Machine-learning estimates, not calculations

monoclinic HfO2 (P21/c), C on O's site next to Cu on Hf's site by ML-HSE (remark: shallow levels aren't counted) → (+1/0) level relative to the valence band maximum 3.27 eV
HfSiO4 (I4_1/amd, no. 141), (Ge_Hf–Ge_Si) defect complex by surrogate HSE (remark: shallow levels aren't counted) → (0/−2) level relative to the valence band maximum 4.86 eV
hexagonal La2O3 (P-3m1), C on La's site next to Sb on La's site by ML-HSE (remark: shallow levels aren't counted) → (−3/−5) level relative to the valence band maximum 4.36 eV
monoclinic ZrO2 (P21/c), W on Zr's site next to interstitial Fe by ML-predicted HSE (remark: shallow levels aren't counted) → (+5/+4) level relative to the valence band maximum 1.1 eV